These calculated values have been blurred a little, so none is exact

approximate HSE06 predicts that the Mg$_{Hf}$–Cu$_{i}$ pair in monoclinic hafnia (remark: the host may rearrange around Mg_Hf(+2)) has a binding energy (positive if they attract) (Fermi level at the host's own trapped hole's level) of -0.41 eV.